Crystal & Theory & Remark & Formation energy [eV/atom] \\
\hline
amorphous Hf52Al29Si19 oxide & ML-r2SCAN+rVV10 & a learned potential made the glass & -3.43 \\
non-crystalline SiB0.818 (ρ = 2.336 g/cm³) & ML-r2SCAN+rVV10 & a learned potential made the glass & 0.31 \\
non-crystalline Si-H-Pt-O (12 at.% H, 6 at.% Pt and 4 at.% O, balance Si, ρ = 2.313 g/cm³) & ML-r2SCAN+rVV10 & a learned potential made the glass & -0.02 \\
non-crystalline Ge-Ti-Te-Nb-O (cation ratio Ge:Ti:Te:Nb = 52:29:11:8) & ML-r2SCAN+rVV10 & a learned potential made the glass & -2.19 \\
amorphous Ti67Al24Nb9 oxide & ML-r2SCAN+rVV10 & a learned potential made the glass & -3.23 \\
non-crystalline Zr-Ga-Sc-O (cation ratio Zr:Ga:Sc = 67:23:10) & ML-r2SCAN+rVV10 & a learned potential made the glass & -3.35 \\
non-crystalline Si28.8Zr7.7O44.4N19 & ML-r2SCAN+rVV10 & a learned potential made the glass & -2.44 \\
non-crystalline Si-Y-B-O (cation ratio Si:Y:B = 68:24:8) & ML-r2SCAN+rVV10 & a learned potential made the glass & -3.14 \\
non-crystalline Si20.6Hf13.3B4.2O37.8N24.2 & ML-r2SCAN+rVV10 & a learned potential made the glass & -2.36 \\
amorphous Al72Fe22Hf6 oxide & ML-r2SCAN+rVV10 & a learned potential made the glass & -3.05 \\
non-crystalline Lu20.9Zr19.3O39.5N20.3 & ML-r2SCAN+rVV10 & a learned potential made the glass & -3.00 \\
non-crystalline Hf-Ti-La-Si-O (cation ratio Hf:Ti:La:Si = 71:11:11:7) & ML-r2SCAN+rVV10 & a learned potential made the glass & -3.65 \\
a-Fe-Si-W (25 at.% Si and 12 at.% W, balance Fe) & ML-r2SCAN & a learned potential made the glass & 0.00 \\
non-crystalline In-B-Si-O (cation ratio In:B:Si = 72:14:14) & ML-r2SCAN+rVV10 & a learned potential made the glass & -2.06 \\
non-crystalline Si-C-O (33 at.% C and 8 at.% O, balance Si, ρ = 2.331 g/cm³) & ML-r2SCAN+rVV10 & a learned potential made the glass & -0.05 \\
non-crystalline Mg-N (39 at.% N, balance Mg, ρ = 2.413 g/cm³) & ML-r2SCAN+rVV10 & a learned potential made the glass & -0.73 \\